Estimates for ideal, clean interfaces

ML-estimated r2SCAN+rVV10 predicts that Pt3Si (11-1) grown on OsAs2 (010) (remark: this method failed a lab check: work of separation) has a work of separation per unit area of 2.47 J m⁻².

ML-estimated r2SCAN+rVV10 predicts that HfPdSn (110) grown on CuInTe2 (110) has a work of separation per unit area of 2.04 J m⁻².

ML-estimated r2SCAN+rVV10 gives Na (110) grown on Ru (0001) a work of separation per unit area of 1.55 J m⁻².

ML-estimated r2SCAN+rVV10 gives Ni3Ge (111) grown on K2S (111) (remark: this method failed a lab check: work of separation) a work of separation per unit area of 0.51 J m⁻².

ML-estimated r2SCAN+rVV10 predicts that CaAg (010) grown on PaIr3 (100) has a work of separation per unit area of 2.9 J m⁻².

ML-estimated r2SCAN+rVV10 predicts that TiSe2 (0001) grown on LiCl (100) (remark: this method failed a lab check: work of separation) has a work of separation per unit area of 0.22 J m⁻².

ML-estimated r2SCAN+rVV10 gives InS (010) grown on ScPtSb (110) a work of separation per unit area of 1.23 J m⁻².

ML-estimated r2SCAN+rVV10 gives P4/nmm PrOCl(001) on F-43m InP(100) a work of separation per unit area of 0.58 J m⁻².

ML-estimated r2SCAN+rVV10 predicts that FeNi (001) grown on IrO2 (110) has a work of separation per unit area of 4.29 J m⁻².

ML-estimated r2SCAN+rVV10 gives Pa-3 PdSb2(100) on Fm-3m PaAs(100) a work of separation per unit area of 1.42 J m⁻².

ML-estimated r2SCAN+rVV10 gives Pd (001) deposited on Sr-terminated orthorhombic perovskite-type SrZrO3 (101) (remark: this method failed a lab check: a work of adhesion's change between two substrates) an interface separation energy of 1.27 J m⁻².

ML-estimated r2SCAN+rVV10 gives NbSi2 (0001) grown on BaMoO3 (100) a work of separation per unit area of 2.61 J m⁻².